Estimates for ideal, clean interfaces

| formula | method | work of separation [J/m²] |
|---|---|---|
| film of face-centered cubic Rh(110) on tetragonal HfSiS(001) | surrogate r2SCAN+rVV10 | 2.1 |